Task: estimate the ML-r²SCAN+rVV10 with HSE06 band edges result for the CaS (100)/Bi2Se3 (0001) heterojunction.
Answer: valence offset (film less substrate) 0.25 eV

Task: estimate the ML-r²SCAN+rVV10 with HSE06 band edges result for the As2O5 (100)/ZnSe (110) heterojunction.
Answer: valence offset (film less substrate) -3.15 eV

Task: estimate the ML-r²SCAN+rVV10 with HSE06 band edges result for the LiC (011)/MgF2 (100) heterojunction.
Answer: valence offset (film less substrate) 4.57 eV

Q: What does ML-r²SCAN+rVV10 with HSE06 band edges give for the NaScO2 (0001)/BaSnO3 (100) heterojunction?
A: The valence offset (film less substrate) is 0.65 eV.

Task: estimate the ML-r²SCAN+rVV10 with HSE06 band edges result for the Ge2Sb2Te5 (0001)/ferroelectric orthorhombic ZrO2 (100) heterojunction.
Answer: valence offset (film less substrate) 3.43 eV

Q: What does ML-r²SCAN+rVV10 with HSE06 band edges give for the KYS2 (10-14)/NaScO2 (0001) heterojunction?
A: The valence offset (film less substrate) is -0.27 eV.

Q: What does ML-r²SCAN+rVV10 with HSE06 band edges give for F-43m BAs(110) on Fm-3m BaTe(100)?
A: The valence offset (film less substrate) is 0.43 eV.

Task: estimate the ML-r²SCAN+rVV10 with HSE06 band edges result for Fd-3m MgAl2O4(111) on P63/mmc BN(0001), fit 2.
Answer: valence offset (film less substrate) 1.07 eV

Task: estimate the ML-r²SCAN+rVV10 with HSE06 band edges result for the SiC (110) [F-43m]/Ca2GeO4 (010) heterojunction.
Answer: valence offset (film less substrate) 2.48 eV

Q: What does ML-r²SCAN+rVV10 with HSE06 band edges give for the PbSe (110)/Ge (110) heterojunction, fit 3?
A: The valence offset (film less substrate) is -0.60 eV.

Q: What does ML-r²SCAN+rVV10 with HSE06 band edges give for the hexagonal CdSe (11-20)/RbHoSe2 (0001) heterojunction (remark: 4f levels left out)?
A: The valence offset (film less substrate) is -1.89 eV.

Task: estimate the ML-r²SCAN+rVV10 with HSE06 band edges result for the CrSBr (001)/orthorhombic BaTiO3 (010) heterojunction.
Answer: valence offset (film less substrate) -0.09 eV

Q: What does ML-r²SCAN+rVV10 with HSE06 band edges give for Cmce LaOS(201) on P63/mmc Li3P(0001)?
A: The valence offset (film less substrate) is -0.78 eV.

Task: estimate the ML-r²SCAN+rVV10 with HSE06 band edges result for Fm-3m CaF2(111) on Cmce BaB2Se6(001).
Answer: valence offset (film less substrate) -4.02 eV

Task: estimate the ML-r²SCAN+rVV10 with HSE06 band edges result for the Cs2PbCl6 (111)/Y2Se3 (0001) [R-3m] heterojunction.
Answer: valence offset (film less substrate) -1.55 eV

Q: What does ML-r²SCAN+rVV10 with HSE06 band edges give for the InGaAs2 (112) [zincblende (110)]/Si (100) heterojunction?
A: The valence offset (film less substrate) is 0.08 eV.

Task: estimate the ML-r²SCAN+rVV10 with HSE06 band edges result for the Zr3GeO8 (001)/trigonal SiO2 (01-11) heterojunction.
Answer: valence offset (film less substrate) 0.32 eV

Task: estimate the ML-r²SCAN+rVV10 with HSE06 band edges result for P-43m Cu3NbS4(110) on P21/m HfSe3(001).
Answer: valence offset (film less substrate) 0.17 eV

Q: What does ML-r²SCAN+rVV10 with HSE06 band edges give for the Bi2In4S9 (001)/La2Hf2O7 (110) heterojunction?
A: The valence offset (film less substrate) is 1.52 eV.

Q: What does ML-r²SCAN+rVV10 with HSE06 band edges give for the BaTiF6 (10-10)/ZnAl2Se4 (100) heterojunction?
A: The valence offset (film less substrate) is -3.82 eV.

Q: What does ML-r²SCAN+rVV10 with HSE06 band edges give for the ScF3 (110)/Sb2AsS2 (20-1) heterojunction?
A: The valence offset (film less substrate) is -6.97 eV.

Q: What does ML-r²SCAN+rVV10 with HSE06 band edges give for the SnS2 (0001)/Ba3Nb2O8 (01-12) heterojunction, fit 2?
A: The valence offset (film less substrate) is -0.16 eV.

Task: estimate the ML-r²SCAN+rVV10 with HSE06 band edges result for R-3m CaCN2(01-12) on Fm-3m BaS(100).
Answer: valence offset (film less substrate) -0.38 eV

Q: What does ML-r²SCAN+rVV10 with HSE06 band edges give for the BaCu2Se2 (001)/BiOI (001) heterojunction?
A: The valence offset (film less substrate) is 2.10 eV.

Q: What does ML-r²SCAN+rVV10 with HSE06 band edges give for Fm-3m NaBr(110) on P213 ZrOS(110)?
A: The valence offset (film less substrate) is -0.88 eV.

Q: What does ML-r²SCAN+rVV10 with HSE06 band edges give for the rhombohedral InSe (0001)/orthorhombic CsPbBr3 (010) heterojunction?
A: The valence offset (film less substrate) is -0.05 eV.

Task: estimate the ML-r²SCAN+rVV10 with HSE06 band edges result for the ZnF2 (110)/KHgF3 (100) heterojunction.
Answer: valence offset (film less substrate) -1.75 eV

Q: What does ML-r²SCAN+rVV10 with HSE06 band edges give for the AgAlS2 (101)/AlInAs2 (100) [zincblende (110)] heterojunction?
A: The valence offset (film less substrate) is -1.09 eV.

Q: What does ML-r²SCAN+rVV10 with HSE06 band edges give for the MgCl2 (0001)/KSmS2 (0001) heterojunction, fit 3 (remark: 4f levels left out)?
A: The valence offset (film less substrate) is -6.18 eV.

Q: What does ML-r²SCAN+rVV10 with HSE06 band edges give for the TiO2 (110) [P42/mnm]/OsSb2 (010) heterojunction, fit 2?
A: The valence offset (film less substrate) is -2.26 eV.

Q: What does ML-r²SCAN+rVV10 with HSE06 band edges give for C2/c BiVO4(010) on P31c Si3N4(10-10)?
A: The valence offset (film less substrate) is -1.16 eV.

Q: What does ML-r²SCAN+rVV10 with HSE06 band edges give for the InP (100)/LiO (10-10) heterojunction?
A: The valence offset (film less substrate) is 1.17 eV.